Rough figures, taken from calculations and perturbed at random

Si2N2O [Cmc21], Cu migration by the interstitial mechanism, orthorhombic, charge 0, unpaired electrons: 1; approximate DFT (r2SCAN); energy barrier for migration along [0 0 1] 0.22 eV